A fitted model's guesses for real and hypothetical materials:

Calculations on Sc6InSn (P-6m2, no. 187) with ML-r2SCAN yield a bulk modulus of 67 GPa.
Calculations on the B impurity in HCP Co at T = 750 K with ML-r2SCAN yield a free energy of segregation to grain boundaries of -1.28 eV.
With ML-HSE06 on a learned potential's paths, we obtain for V(Li) migration in Li4TaNb3Te12 (R3, no. 146) (ion charge: 1, path: the easiest) a migration barrier of 0.71 eV.
With ML-r2SCAN, we obtain for the (110) surface of AuZn11 (I41/amd) a work function of 4.37 eV.